Formula	Space group	Theory	Formation enthalpy with spin-orbit coupling [eV atom⁻¹]
MgHfAu2	P4/mmm	ML-r2SCAN	-0.61